Learned estimates of DFT results for real and hypothetical materials.

Task: estimate the ML-r2SCAN result for an isolated Si impurity in fcc Pd.
Answer: heat of solution from its element -1.83 eV

Q: What does ML-r2SCAN with HSE06's shift give for amorphous Si87Mg13 oxynitride with 19% N (remark: a learned potential made the glass; this method failed a lab check)?
A: The predicted Tauc gap is 5.86 eV.

Task: estimate the ML-r2SCAN with hybrid band edges result for a film of amorphous Hf₀.₈Al₀.₂O₁.₉ on germanium (remark: a learned potential made the glass; this method failed a lab check).
Answer: electron barrier 2.79 eV

Task: estimate the ML-r2SCANh result for MgZn₁₃P₄Se₈ (P4̄2m, no. 111).
Answer: static dielectric constant 11.5